{"formula": "Rh2Ge3", "sg": "C2/m", "case": "(100) slab", "xc": "ML-r2SCAN", "surface energy σ [J/m^2]": 1.02}
{"formula": "HfMgZnMoSe7", "sg": "P4_122", "case": "(210) slab", "xc": "ML-r2SCAN+rVV10", "surface energy σ [J/m^2]": 0.53}
{"formula": "Ni2WN2", "sg": "I4/mmm", "case": "(001) surface", "xc": "ML-r2SCAN+rVV10", "surface energy σ [J/m^2]": 1.47}
{"formula": "ScGe3Se6", "sg": "P-1", "case": "(11-1) slab", "xc": "ML-r2SCAN+rVV10", "surface energy σ [J/m^2]": 0.27}
{"formula": "YClF2", "sg": "R-3m", "case": "(0001) slab", "xc": "ML-r2SCAN", "surface energy σ [J/m^2]": 0.07}
{"formula": "KLiTh2O5", "sg": "I4/mcm", "case": "(100) slab", "xc": "ML-r2SCAN", "surface energy σ [J/m^2]": 0.91}
{"formula": "SnGeC2", "sg": "I212121", "case": "(112) surface", "xc": "ML-r2SCAN", "surface energy σ [J/m^2]": 1.65}
{"formula": "CdGa2SiGe", "sg": "Cccm", "case": "(011) slab", "xc": "ML-r2SCAN", "surface energy σ [J/m^2]": 0.67}
{"formula": "SrGdZn4", "sg": "P6/mmm", "case": "(10-10) slab", "xc": "ML-r2SCAN", "surface energy σ [J/m^2]": 1.14}
{"formula": "Mo4Te3", "sg": "I4/mmm", "case": "(001) surface", "xc": "ML-PBEsol", "surface energy σ [J/m^2]": 0.15}
{"formula": "KAl3Zn13Ag4", "sg": "R3", "case": "(0001) slab", "xc": "ML-r2SCAN+rVV10", "surface energy σ [J/m^2]": 0.83}
{"formula": "Mg8Ag4Sb9", "sg": "Cmmm", "case": "(331) slab", "xc": "ML-r2SCAN+rVV10", "surface energy σ [J/m^2]": 0.58}
{"formula": "KNa7(C2O4)4", "sg": "P1", "case": "(010) slab", "xc": "ML-r2SCAN", "surface energy σ [J/m^2]": 0.35}
{"formula": "Al3Zn6Cu4Ni2Ag3", "sg": "Fddd", "case": "(101) surface", "xc": "ML-r2SCAN", "surface energy σ [J/m^2]": 1.28}
{"formula": "Tc4Os2CN", "sg": "P-6m2", "case": "(11-24) surface", "xc": "ML-r2SCAN", "surface energy σ [J/m^2]": 3.22}
{"formula": "VPO5", "sg": "Pm", "case": "(13-1) surface", "xc": "ML-r2SCAN+rVV10", "surface energy σ [J/m^2]": 0.66}
{"formula": "Si7Se4S10", "sg": "Ibam", "case": "(010) surface", "xc": "ML-r2SCAN+rVV10", "surface energy σ [J/m^2]": 0.10}
{"formula": "Y2Ni2Te3Ir", "sg": "P321", "case": "(10-11) slab", "xc": "ML-r2SCAN", "surface energy σ [J/m^2]": 0.71}
{"formula": "thallium gallium telluride (TlGaTe2)", "sg": "I-42d", "case": "(110) slab", "xc": "ML-r2SCAN+rVV10", "surface energy σ [J/m^2]": 0.34}
{"formula": "NiRu2Al10", "sg": "Cmcm", "case": "(021) slab", "xc": "ML-r2SCAN", "surface energy σ [J/m^2]": 1.60}
{"formula": "CdAu2O4", "sg": "I41/a", "case": "(110) surface", "xc": "ML-r2SCAN", "surface energy σ [J/m^2]": 1.49}
{"formula": "Na3Mg3Y3TeSe8", "sg": "Cm", "case": "(13-3) slab", "xc": "ML-r2SCAN", "surface energy σ [J/m^2]": 0.45}
{"formula": "RbBiTeSe", "sg": "R3m", "case": "(11-20) surface", "xc": "ML-r2SCAN+rVV10", "surface energy σ [J/m^2]": 0.45}
{"formula": "MoIr2Pt6", "sg": "P-31m", "case": "(0001) slab", "xc": "ML-r2SCAN", "surface energy σ [J/m^2]": 1.49}